Q: What does ML-HSE06 give for the (101) surface of Ba4Pu3O10 (I4/mmm) (from the bulk band edges)?
A: The ionisation energy is 3.87 eV.

Task: estimate the ML-r2SCAN result for a (0 0 1) slab of Nb3Pd2 (I4/mmm, #139).
Answer: workfunction 4.61 eV